These calculated values have been blurred a little, so none is exact

approximate HSE06 run on C (Fd-3m), nitrogen-vacancy (NV) center (N_C–V_C) finished: transition level above valence band (+1/0) = 0.95 eV
approximate HSE06 run on monoclinic HfO2 (P21/c), Sn on Hf's site next to interstitial N (remark: Sn_Hf–N_i(+5) may not be converged) finished: transition level above valence band (+5/+3) = 0.46 eV
approximate HSE06 run on alpha-quartz SiO₂, hafnium–hydrogen complex (Hf_Si–Hᵢ) finished: transition level above valence band (+1/-1) = 4.31 eV
approximate HSE06 run on α-Al2O3 (R-3c), Hf on Al's site next to Zr on Al's site finished: transition level above valence band (-1/-2) = 7.9 eV
approximate HSE06 run on wurtzite AlN (P63mc), Hf on Al's site next to Mg on Al's site finished: transition level above valence band (+1/0) = 0.45 eV